ML estimates (not simulated directly)

Calculations on Sr2PN3 (P-1) with ML-HSE06 yield an index of refraction (n) of 2.09.